Neural-network predictions for possibly hypothetical materials

With ML-r2SCAN with HSE06 band edges, we obtain for the WNi4/Si(001) interface, with In segregated at the interface (remark: this method failed a lab check) a barrier height ΦBn of 0.56 eV.